All results below come from a machine-learned surrogate that estimates what the named method would give; none is a calculation or measurement. Some random noise has been added.

What does ML-estimated HSE06 give for the binding energy (neutral pair relative to its separate neutral parts, positive if bound) of the 1NN complex of a vacancy on the Ge sublattice with the Bi_Ge substitutional defect in SiGe, ordered as zinc blende (the real alloy is random)? about 2.0 eV.
For the dopant-decorated vacancy MgAs2V in Ge (remark: all defects neutral), the ML-estimated HSE06 overall binding energy is about 4.86 eV.
For a cluster of two Se and one P substituted next to a vacancy in germanium (remark: all defects neutral), the ML-estimated HSE06 total vacancy-dopant binding energy is about 5.4 eV.
Within the ML-estimated HSE06 approximation, the pair binding energy (energy of the isolated neutral defects minus that of the neutral pair) for the Y_Ge substitutional defect paired with an extra S atom between lattice sites at nearest-neighbour distance in germanium takes the value about 1.7 eV.
